Machine-learning estimates, not calculations

ML-estimated r2SCAN+rVV10 predicts that orthorhombic AgCuS(010) with a cubic LaH2(110) overlayer (remark: this method failed a lab check: work of separation) has a work of separation per unit area of 1.51 J/m^2. ML-estimated r2SCAN+rVV10 gives orthorhombic K2SO4(001) with a CsCl-type TbMg(100) overlayer (remark: this method failed a lab check: work of separation) a work of separation per unit area of 0.67 J/m^2. ML-estimated r2SCAN+rVV10 gives tetragonal AlInAs2(100) [zincblende (110)] with a monoclinic As2Se3(010) overlayer a work of separation per unit area of 0.47 J/m^2. ML-estimated r2SCAN+rVV10 predicts that cubic YPt3(110) with a cubic HfB12(110) overlayer has a work of separation per unit area of 5.21 J/m^2.